Rough figures, taken from calculations and perturbed at random

In0.5Ga0.5As, with In and Ga in alternate (001) planes (the real alloy is mostly random), Te on As's site next to Zn on Ga's site | approximate HSE06 | binding energy (attraction positive) for Te_As(+1) + Zn_Ga(-1) → Te_As–Zn_Ga(0) 0.13 eV
HfZrO4 (Pc), La on Zr's site next to Sr on Hf's site, an ordered alloy | approximate HSE06 (remark: the host may rearrange around La_Zr–Sr_Hf(+2); the host may rearrange around Sr_Hf(+2)) | binding energy (positive if they attract) (La_Zr(0) + Sr_Hf(+2) → La_Zr–Sr_Hf(+2)) 0.1 eV
silicon, Zn substituting for Si immediately neighbouring the Cr_i defect | approximate HSE06 | binding energy for Zn_Si(-2) + Cr_i(+1) → Zn_Si–Cr_i(-1) 1.45 eV
m-ZrO2, 1NN complex of C occupying one O site with the Ca-on-Zr substitution | approximate HSE06 (remark: the host may rearrange around Ca_Zr(0)) | neutral-state association energy 4.9 eV
zincite (ZnO), 1NN complex of Ag occupying one Zn site with Na substituting for Zn | approximate HSE06 (remark: a level of Na_Zn may be missing) | binding energy (positive if they attract) (Ag_Zn(+1) + Na_Zn(-1) → Ag_Zn–Na_Zn(0)) 0.63 eV
monoclinic HfO2 (P21/c), Sr occupying one Hf site adjacent to Ca occupying one Hf site | approximate HSE06 (remark: the host may rearrange around Ca_Hf–Sr_Hf(-2); the host may rearrange around Ca_Hf(0)) | energy released by the reaction Ca_Hf(0) + Sr_Hf(-2) → Ca_Hf–Sr_Hf(-2) 1.41 eV
zinc-blende SiGe, B at a site normally held by Ge and the C-on-Si substitution side by side, an ordered alloy | approximate HSE06 (remark: B_Ge–C_Si(-1) can rearrange into a lower defect; C_Si(0) can rearrange into a lower defect) | binding energy (positive if they attract) (between neutral defects) -0.57 eV
bixbyite In2O3 (Ia-3), 1NN complex of a vacancy left by a missing In atom with an interstitial H atom | approximate HSE06 | stabilization energy of the pair in v_In(-3) + H_i(+1) → v_In–H_i(-2) 2.55 eV
bulk hexagonal BN, nearest-neighbor pair of a H_i interstitial and silicon substituting for boron | approximate HSE06 | stabilization energy of the pair in Si_B(+1) + H_i(+1) → Si_B–H_i(+2) -0.51 eV
wurtzite AlN, complex of the Hf-on-Al substitution and substitutional Hf on the Al site at nearest-neighbour separation | approximate HSE06 | binding energy of the +2 complex -0.4 eV
4H-SiC, Ti_Si-C_i pair | approximate HSE06 | energy released by the reaction Ti_Si(0) + C_i(0) → Ti_Si–C_i(0) 1.75 eV
corundum (Al2O3), 1NN complex of the C-on-Al substitution with Si on the Al sublattice | approximate HSE06 (remark: C_Al–Si_Al(-4) can rearrange into a lower defect; C_Al–Si_Al(-4) has rearranged away from the named sites; the host may rearrange around C_Al–Si_Al(-4); C_Al–Si_Al(-4) may not be converged; the host may rearrange around C_Al(-3); some electrons of Si_Al(-3) may be the host's own) | binding energy when E_F lies at the conduction band's bottom 2.4 eV
zircon, ZrSiO4, complex of Al replacing a Si atom and an Al_Si substitution | approximate HSE06 (remark: the host may rearrange around Al_Si–Al_Si(+1)) | stabilization energy of the pair in Al_Si(0) + Al_Si(+1) → Al_Si–Al_Si(+1) 1.01 eV
diamond-cubic Ge (Fd-3m), N replacing a Ge atom paired with a Sb_Ge substitution | approximate HSE06 | binding energy of the pair in charge state 0 1.09 eV
beta-Si3N4, C at a site normally held by Si paired with O substituting for N at nearest-neighbour distance | approximate HSE06 (remark: some electrons of C_Si–O_N(-3) may be the host's own; the host may rearrange around O_N(-1)) | reaction energy gain for C_Si(-2) + O_N(-1) → C_Si–O_N(-3) 1.6 eV
C (Fd-3m), complex of a beryllium atom occupying a carbon site and germanium in place of one carbon atom | approximate HSE06 | pair binding energy at total charge -1 0.86 eV
α-quartz SiO2, Al on Si's site next to C on O's site | approximate HSE06 (remark: Al_Si–C_O(+3) may not be converged) | fixed-charge binding energy (q = +3) 5.6 eV
wurtzite GaN, one Mg atom in place of a host Ga atom directly beside a single Ga vacancy | approximate HSE06 (remark: the host may rearrange around Mg_Ga–v_Ga(0); Mg_Ga–v_Ga can rearrange into a lower defect) | charge-neutral pair binding energy 1.61 eV
monoclinic Ga2O3, one Cl atom in place of a host O atom and Fe occupying one Ga site on neighbouring sites | approximate HSE06 | stabilization energy of the pair in Cl_O(+1) + Fe_Ga(-1) → Cl_O–Fe_Ga(0) 0.92 eV
zinc-blende InP, O_P-Se_P complex | approximate HSE06 (remark: the host may rearrange around O_P–Se_P(0)) | binding energy, neutral complex from neutral partners 0.89 eV
zinc-blende GaP, nearest-neighbour pair of Cd occupying one Ga site and substitutional Si on the Ga site | approximate HSE06 | binding energy (positive if they attract) (Cd_Ga(-1) + Si_Ga(+1) → Cd_Ga–Si_Ga(0)) 0.75 eV
crystalline InGaZnO4, with Ga and Zn ordered in rows, Hf_In substitution next to hafnium replacing an indium atom | approximate HSE06 | neutral-state association energy -0.07 eV
zinc-blende AlAs (F-43m), O on the As sublattice and Si substituting for Al side by side | approximate HSE06 | energy lowering upon pairing, O_As(-1) + Si_Al(+1) → O_As–Si_Al(0) 0.83 eV
2H-MoS2, N substituting for S and a single Mo vacancy on neighbouring sites | approximate HSE06 (remark: the host may rearrange around N_S–v_Mo(-3); N_S–v_Mo(-3) may not be converged; N_S–v_Mo can rearrange into a lower defect; v_Mo(-3) may not be converged) | binding energy for E_F pinned at the conduction band's bottom -0.33 eV